Values estimated by a neural network for known or invented materials (not calculations)

When cubic Rb₂NaZrBr₆ in Fm-3m is calculated with ML-r2SCAN+rVV10, the electron effective mass is 2.67 m_e.